These calculated values have been blurred a little, so none is exact

{"formula": "wurtzite AlN", "case": "V_N vacancy beside Si on the Al site", "xc": "approximate HSE06", "fixed-charge binding energy (q = -1) [eV]": 1.83}
{"formula": "wurtzite GaN", "sg": "P63mc", "case": "Ca_Ga substitution paired with Si in place of one Ga atom", "xc": "approximate HSE06", "binding energy (positive if they attract) (Ca_Ga(-1) + Si_Ga(+1) → Ca_Ga–Si_Ga(0)) [eV]": 1.23}
{"formula": "silicon", "case": "nearest-neighbor pair of S replacing a Si atom and Au in place of one Si atom", "xc": "approximate HSE06", "defect-pair binding energy for Au_Si(-1) + S_Si(+1) → Au_Si–S_Si(0) [eV]": 2.51}
{"formula": "monoclinic HfO2", "case": "Mg at a site normally held by Hf as a nearest neighbour of the C-on-O substitution", "xc": "approximate HSE06", "complex binding energy, C_O(+2) + Mg_Hf(-2) → C_O–Mg_Hf(0) [eV]": 2.02}
{"formula": "β-Ga2O3", "sg": "C2/m", "case": "C on O's site next to interstitial Ga", "xc": "approximate HSE06", "binding energy at E_F = mid-gap [eV]": -0.18}
{"formula": "α-quartz SiO2", "sg": "P3221", "case": "Zr replacing a Si atom beside an Al atom occupying a Si site", "xc": "approximate HSE06", "binding energy associated with Al_Si(-1) + Zr_Si(0) → Al_Si–Zr_Si(-1) [eV]": -0.22}
{"formula": "zinc-blende BN", "case": "nearest-neighbor pair of Si on the B site and S replacing a N atom", "xc": "approximate HSE06", "neutral complex dissociation energy [eV]": 0.95}
{"formula": "zinc-blende GaAs", "case": "nearest-neighbor pair of Te in place of one As atom and Si on the Ga site", "xc": "approximate HSE06", "complex binding energy for total charge +2 [eV]": -0.46}
{"formula": "wurtzite ZnO", "case": "one Sn atom in place of a host Zn atom and Li on the Zn sublattice on neighbouring sites", "xc": "approximate HSE06", "remark": "Li_Zn probably holds its hole too weakly here", "pair binding energy for a Fermi level at mid-gap [eV]": 0.97}
{"formula": "4H-SiC", "case": "C atom at an interstitial site beside a C_Si substitution", "xc": "approximate HSE06", "binding energy with the Fermi level at the conduction band's bottom [eV]": 3.08}
{"formula": "2H-MoS2", "sg": "P63/mmc", "case": "C replacing a S atom next to P in place of one S atom", "xc": "approximate HSE06", "remark": "C_S–P_S(-2) has its parts in two layers", "binding energy (positive if they attract) (C_S(-1) + P_S(-1) → C_S–P_S(-2)) [eV]": 0.23}
{"formula": "HfZrO4", "sg": "Pc", "case": "one F atom in place of a host O atom as a nearest neighbour of F at a site normally held by O, an ordered alloy", "xc": "approximate HSE06", "binding energy (positive if they attract) (between neutral defects) [eV]": 0.28}
{"formula": "hexagonal La2O3", "sg": "P-3m1", "case": "substitutional N on the O site with a vacancy left by a missing La atom as its nearest neighbour", "xc": "approximate HSE06", "remark": "the host may rearrange around N_O–v_La(0)", "Fermi-level-dependent binding energy at mid-gap [eV]": 0.05}
{"formula": "beta-Si3N4", "sg": "P63/m", "case": "nearest-neighbour pair of the O_N substitutional defect and Hf at a site normally held by Si", "xc": "approximate HSE06", "remark": "the host may rearrange around O_N(0)", "binding energy of the neutral pair [eV]": 1.1}
{"formula": "monoclinic ZrO2", "case": "Hf-on-Zr substitution with Ca substituting for Zr as its nearest neighbour", "xc": "approximate HSE06", "remark": "the host may rearrange around Ca_Zr–Hf_Zr(0); the host may rearrange around Ca_Zr(0)", "pair binding energy for a Fermi level at the host's own trapped hole's level [eV]": -0.06}
{"formula": "sinoite (Si2N2O)", "case": "vacancy on the nitrogen site beside a carbon atom occupying a nitrogen site", "xc": "approximate HSE06", "remark": "C_N–v_N can rearrange into a lower defect; v_N(+3) can rearrange into a lower defect; v_N can rearrange into a lower defect", "binding energy of the pair in charge state +3 [eV]": -0.06}
{"formula": "zinc-blende GaP", "sg": "F-43m", "case": "complex of Zn at a site normally held by Ga and an empty Ga lattice site at nearest-neighbour separation", "xc": "approximate HSE06", "remark": "Zn_Ga–v_Ga can rearrange into a lower defect; v_Ga can rearrange into a lower defect", "energy released by the reaction Zn_Ga(-1) + v_Ga(-3) → Zn_Ga–v_Ga(-4) [eV]": -1.18}